Rough figures, taken from calculations and perturbed at random.

Approximate r2SCAN lowest calculated energy vs. the NN pair (charge -1, separation 4.54 Å) for an In–Ti defect pair (InHf–TiHf) in m-hafnia: about 0.2 eV.
For a F–Li defect pair (FO–LiBe) in wurtzite beryllia, the lowest calculated energy vs. the NN pair (charge 0, separation 3.15 Å) expected from approximate r2SCAN is 0.7 eV.
According to approximate r2SCAN, the lowest calculated energy vs. the NN pair (charge 0, separation 3.39 Å) for a F–Y defect pair (FO–YGe) in α-quartz germania equals 1.2 eV.
Estimated lowest calculated energy vs. the NN pair (charge 0, separation 3.92 Å) for a Ca–vacancy defect pair (CaHf–VO) in monoclinic hafnia (approximate r2SCAN): 0.82 eV.
The table lists the approximate r2SCAN lowest calculated energy vs. the NN pair (charge -1, separation 3.56 Å) for a F–Mg defect pair (FO–MgTi) in rutile (titania) (remark: sensitive to the host's soft mode) as about 0.29 eV.
Result for a F–N defect pair (FO–NO) in cubic yttria, approximate r2SCAN level, lowest calculated energy vs. the NN pair (charge 0, separation 4.57 Å): 0.27 eV.
Q: What is the approximate r2SCAN lowest calculated energy vs. the NN pair (charge -1, separation 3.85 Å) for a Ge–In defect pair (GeSi–InSi) in diamond cubic silicon? A: about -0.03 eV.
In the case of a Cl–P defect pair (ClTe–PTe) in zinc telluride (F-43m), the lowest calculated energy vs. the NN pair (charge 0, separation 6.11 Å) from approximate r2SCAN is about 0.0 eV.
For an Al–Al defect pair (AlSi–AlSi) in 4H-silicon carbide, we find the approximate r2SCAN lowest calculated energy vs. the NN pair (charge -2, separation 4.36 Å) to be about -0.2 eV.
Q: What is the approximate r2SCAN lowest calculated energy vs. the NN pair (charge -1, separation 4.61 Å) for a N–W defect pair (NS–WMo) in 2H-molybdenum disulphide? A: about 0.23 eV.
Result for a Ga–In defect pair (GaGe–InGe) in diamond-cubic germanium, approximate r2SCAN level, lowest calculated energy vs. the NN pair (charge -2, separation 5.68 Å): -0.68 eV.
